Output of a DFT surrogate for possibly hypothetical materials (not calculations):

ML-HSE06 hybrid DFT gives monoclinic Ac1 Ba1 Ga1 S4 [No. 11] an estimated band gap of 2.83 eV.
ML-r2SCAN+rVV10 with HSE06 band edges predicts that an Al dopant on a Mg site in anti-La2O3-type Mg$_3$Sb$_2$ (remark: further charges may be stable) has an E(+/0) - E$_{VBM}$ of 0.60 eV.